Estimates for ideal, clean interfaces

When P-3m1 PtSe2(0001) on P4/mbm Ta3B2(100) is calculated with ML-estimated r²SCAN+rVV10, the work of separation per unit area is 1.95 J m-2.
We ran ML-estimated r²SCAN+rVV10 on rhombohedral GeSb2Te4(0001) grown on cubic SrF2(111) and found that its work of separation per unit area is 0.27 J m-2.
When hexagonal MoTe2(0001) grown on orthorhombic BaCl2(100) is calculated with ML-estimated r²SCAN+rVV10, the work of separation per unit area is 0.21 J m-2.
We ran ML-estimated r²SCAN+rVV10 on ε-Cu15Si4(100) grown on tetragonal FePt(001) and found that its work of separation per unit area is 4.25 J m-2.
We ran ML-estimated r²SCAN+rVV10 on fluorite-type DyH2(111) grown on hexagonal LiO(0001) (remark: this method failed a lab check: work of separation) and found that its work of separation per unit area is 5.42 J m-2.
When hexagonal NbN(10-12) grown on tetragonal Bi2O2Se(103) is calculated with ML-estimated r²SCAN+rVV10 (remark: this method failed a lab check: work of separation), the work of separation per unit area is 2.69 J m-2.
We ran ML-estimated r²SCAN+rVV10 on C2/c BiO2(100) on Pnma CaSnO3(001) and found that its work of separation per unit area is 0.57 J m-2.
When monoclinic HfZrO4(10-2) [ferroelectric hafnia (210)] grown on orthorhombic ScAlN2(100) [wurtzite (11-20)] is calculated with ML-estimated r²SCAN+rVV10, the work of separation per unit area is 1.97 J m-2.
When tetragonal Co2B(110) grown on monoclinic NbAs2(10-1) is calculated with ML-estimated r²SCAN+rVV10, the work of separation per unit area is 3.44 J m-2.
We ran ML-estimated r²SCAN+rVV10 on face-centered cubic Ag(111) grown on orthorhombic CrSBr(001) (remark: this method failed a lab check: work of separation) and found that its work of separation per unit area is 0.35 J m-2.
We ran ML-estimated r²SCAN+rVV10 on Pnnm PtGe2(010) on I4/mcm Ta2B(211) and found that its work of separation per unit area is 3.22 J m-2.
We ran ML-estimated r²SCAN+rVV10 on Ti2N(110) (anti-rutile structure) with a Cu(111) overlayer (remark: this method has passed no lab check, and failed one on pairs that react) and found that its interface separation energy is 3.04 J m-2.
When P-3m1 MgBr2(0001) on Fm-3m NaCl(100) is calculated with ML-estimated r²SCAN+rVV10, the work of separation per unit area is 0.16 J m-2.
We ran ML-estimated r²SCAN+rVV10 on cubic AlP(111)B grown on trigonal BaMg2As2(0001) and found that its work of separation per unit area is 0.7 J m-2.
When cubic LaCd(111) grown on trigonal GaAsO4(0001) is calculated with ML-estimated r²SCAN+rVV10 (remark: this method failed a lab check: work of separation), the work of separation per unit area is 3.31 J m-2.
We ran ML-estimated r²SCAN+rVV10 on P-62m Pd2Ge(10-10) on Fm-3m Tl2PtCl6(100) (remark: this method failed a lab check: work of separation) and found that its work of separation per unit area is 0.72 J m-2.
We ran ML-estimated r²SCAN+rVV10 on CaO(110) (rock salt structure) with a Pd(001) overlayer (remark: this method failed a lab check: a work of adhesion's change between two substrates) and found that its interface separation energy is 1.7 J m-2.
We ran ML-estimated r²SCAN+rVV10 on fcc Pt(100) grown on cubic YB12(100) and found that its work of separation per unit area is 4.99 J m-2.
We ran ML-estimated r²SCAN+rVV10 on fcc Co(100) grown on hexagonal V2AlC(10-10) and found that its work of separation per unit area is 2.71 J m-2.
When cubic Tl2PtCl6(111) grown on α-GaGeTe(0001) is calculated with ML-estimated r²SCAN+rVV10, the work of separation per unit area is 0.3 J m-2.
We ran ML-estimated r²SCAN+rVV10 on B2 YAg(111) grown on orthorhombic PtSi(011) and found that its work of separation per unit area is 3.01 J m-2.
We ran ML-estimated r²SCAN+rVV10 on NaTl-type LiGa(110) grown on cubic NaBr(100) (remark: this method failed a lab check: work of separation) and found that its work of separation per unit area is 0.35 J m-2.
We ran ML-estimated r²SCAN+rVV10 on LiAlO2(100) (γ-LiAlO2 structure) with a W(110) overlayer (remark: this method failed a lab check: a work of adhesion's change between two substrates) and found that its interface separation energy is 1.15 J m-2.
We ran ML-estimated r²SCAN+rVV10 on B2 TbMg(100) grown on tetragonal ZnSiAs2(110) (remark: this method failed a lab check: work of separation) and found that its work of separation per unit area is 2.46 J m-2.
When cubic TbHg(110) grown on hexagonal VP(10-10) is calculated with ML-estimated r²SCAN+rVV10, the work of separation per unit area is 2.34 J m-2.
When K-terminated KMgF3(001) (cubic perovskite structure) with an Al(111) overlayer is calculated with ML-estimated r²SCAN+rVV10 (remark: this method failed a lab check: a work of adhesion's change between two substrates), the interface separation energy is 0.31 J m-2.
We ran ML-estimated r²SCAN+rVV10 on trirutile MgSb2O6(100) grown on rhombohedral BaNiF6(11-20) and found that its work of separation per unit area is 0.45 J m-2.
We ran ML-estimated r²SCAN+rVV10 on rhombohedral YOF(0001) grown on orthorhombic BaPdS2(110) and found that its work of separation per unit area is 0.3 J m-2.
When Pm-3m PbTiO3(110) on P63/mmc LiO(0001) is calculated with ML-estimated r²SCAN+rVV10, the work of separation per unit area is 1.05 J m-2.
When tetragonal CuMnAs(100) grown on trigonal PtSe2(0001) is calculated with ML-estimated r²SCAN+rVV10, the work of separation per unit area is 1.09 J m-2.
We ran ML-estimated r²SCAN+rVV10 on C2/m NbTe2(20-1) on R-3m Bi2Te2Se(0001) (remark: this method failed a lab check: work of separation) and found that its work of separation per unit area is 0.28 J m-2.
When I4/mcm Pt3Ge(101) on I4/mmm In(001) is calculated with ML-estimated r²SCAN+rVV10, the work of separation per unit area is 2.31 J m-2.